Crystal	Symmetry	Method	Width of hyperbolic range [eV]
MgSnIr2Rh4	P-1	ML-r2SCAN	0.000
Ba3Ag2SnRu6	R-3m	ML-r2SCAN	0.000